Machine-learning estimates (not calculations).

Calculations on SrCa<sub>6</sub>O(AsO<sub>4</sub>)<sub>4</sub> in Cc with ML-r2SCAN yield a shear modulus of 39 GPa.
With ML-r2SCAN+rVV10, we obtain for 2L-AgGaP<sub>2</sub>Se<sub>6</sub> (remark: this method failed a lab check) a work of separation of 0.27 J/m².
With ML-r2SCAN, we obtain for the (010) surface of SrCa3CdO5 in Cm a surface energy of 1.2 J/m2.
Calculations on Sr2SiSe4 in P21/c with ML-r2SCAN+rVV10 yield a hole mass of 1.5 m_e.